Within ML-r2SCAN+rVV10, amorphous Mg55S45 oxide (remark: a learned potential made the glass) is found to have a gravimetric density of 3.00 g/cm^3.

Within ML-r2SCAN+rVV10, melt-quenched amorphous Hf0.77Nb0.16Al0.07O2.04 (remark: a learned potential made the glass) is found to have a gravimetric density of 8.33 g/cm^3.

amorphous Ge23In20S47Te10 was studied in ML-r2SCAN+rVV10 (remark: a learned potential made the glass), where its gravimetric density equals 4.38 g/cm^3.

Within ML-r2SCAN+rVV10, melt-quenched amorphous Y0.96Si0.04O1.52 (remark: a learned potential made the glass) is found to have a gravimetric density of 5.03 g/cm^3.

Within ML-r²SCAN, melt-quenched amorphous Zr0.21B0.79 (remark: a learned potential made the glass) is found to have a gravimetric density of 5.53 g/cm^3.

melt-quenched amorphous Zr0.66Ni0.15N0.19 was studied in ML-r²SCAN (remark: a learned potential made the glass), where its gravimetric density equals 6.75 g/cm^3.

Within ML-r2SCAN+rVV10, amorphous Y94Hf6 oxide (remark: a learned potential made the glass) is found to have a gravimetric density of 5.38 g/cm^3.

amorphous Al55La31Hf14 oxide was studied in ML-r2SCAN+rVV10 (remark: a learned potential made the glass), where its gravimetric density equals 5.29 g/cm^3.

Within ML-r2SCAN+rVV10, amorphous In63Si24Ni13 oxide (remark: a learned potential made the glass) is found to have a gravimetric density of 5.67 g/cm^3.

Within ML-r2SCAN+rVV10, melt-quenched amorphous Hf0.64Si0.24Ta0.12O2.06 (remark: a learned potential made the glass) is found to have a gravimetric density of 7.43 g/cm^3.

melt-quenched amorphous Ge0.11Te0.28Se0.61 was studied in ML-r2SCAN+rVV10 (remark: a learned potential made the glass), where its gravimetric density equals 4.73 g/cm^3.

Within ML-r2SCAN+rVV10, amorphous Sb24Ge12Se64 (remark: a learned potential made the glass) is found to have a gravimetric density of 4.78 g/cm^3.

Within ML-r2SCAN+rVV10, melt-quenched amorphous Al0.2Ga0.12Te0.68 (remark: a learned potential made the glass) is found to have a gravimetric density of 5.05 g/cm^3.

Within ML-r2SCAN+rVV10, melt-quenched amorphous Ta0.7Mg0.15Si0.15O2.2 (remark: a learned potential made the glass) is found to have a gravimetric density of 6.49 g/cm^3.

melt-quenched amorphous Ge0.38Sb0.28Te0.34 was studied in ML-r2SCAN+rVV10 (remark: a learned potential made the glass), where its gravimetric density equals 5.70 g/cm^3.

Within ML-r2SCAN+rVV10, melt-quenched amorphous La0.62Ta0.28Ti0.1O1.83 (remark: a learned potential made the glass) is found to have a gravimetric density of 6.69 g/cm^3.

melt-quenched amorphous Sc0.03Sb0.14Te0.76Se0.07 was studied in ML-r2SCAN+rVV10 (remark: a learned potential made the glass), where its gravimetric density equals 5.69 g/cm^3.

Within ML-r2SCAN+rVV10, melt-quenched amorphous Zr0.49Ta0.28Mg0.13La0.1O1.96 (remark: a learned potential made the glass) is found to have a gravimetric density of 6.27 g/cm^3.

amorphous Zn43Zr42Sn15 oxide was studied in ML-r2SCAN+rVV10 (remark: a learned potential made the glass), where its gravimetric density equals 5.74 g/cm^3.

melt-quenched amorphous B0.49Si0.47K0.04O1.695 was studied in ML-r2SCAN+rVV10 (remark: a learned potential made the glass), where its gravimetric density equals 2.05 g/cm^3.

amorphous Nb oxynitride with 40% N was studied in ML-r2SCAN+rVV10 (remark: a learned potential made the glass), where its gravimetric density equals 4.92 g/cm^3.

melt-quenched amorphous Ta0.92Ba0.08O2.38 was studied in ML-r2SCAN+rVV10 (remark: a learned potential made the glass), where its gravimetric density equals 7.39 g/cm^3.

Within ML-r²SCAN, a-Co0.79Zr0.08Fe0.05B0.08 (remark: a learned potential made the glass) is found to have a gravimetric density of 8.38 g/cm^3.

Within ML-r2SCAN+rVV10, amorphous Sb42Al32Si26 oxide (remark: a learned potential made the glass) is found to have a gravimetric density of 4.11 g/cm^3.

melt-quenched amorphous Al0.46Hf0.28Si0.26O1.77 was studied in ML-r2SCAN+rVV10 (remark: a learned potential made the glass), where its gravimetric density equals 4.89 g/cm^3.

melt-quenched amorphous P0.55Hf0.24Ta0.21O2.38 was studied in ML-r2SCAN+rVV10 (remark: a learned potential made the glass), where its gravimetric density equals 4.83 g/cm^3.

Within ML-r²SCAN, amorphous Y53Zr47 (remark: a learned potential made the glass) is found to have a gravimetric density of 5.33 g/cm^3.

Within ML-r2SCAN+rVV10, melt-quenched amorphous Si0.54Ti0.3Nb0.16O2.08 (remark: a learned potential made the glass) is found to have a gravimetric density of 2.93 g/cm^3.

Within ML-r2SCAN+rVV10, melt-quenched amorphous Ga0.19C0.26S0.55 (remark: a learned potential made the glass) is found to have a gravimetric density of 2.91 g/cm^3.

Within ML-r2SCAN+rVV10, melt-quenched amorphous magnesium hafnium barium oxynitride (Hf/(Mg+Hf+Ba) = 0.37, Ba/(Mg+Hf+Ba) = 0.26, N/(N+O) = 0.44) (remark: a learned potential made the glass) is found to have a gravimetric density of 6.33 g/cm^3.

Within ML-r2SCAN+rVV10, amorphous Sb16Si26Se58 (remark: a learned potential made the glass) is found to have a gravimetric density of 3.87 g/cm^3.

Within ML-r²SCAN, amorphous Co58Fe29P13 (remark: a learned potential made the glass) is found to have a gravimetric density of 8.01 g/cm^3.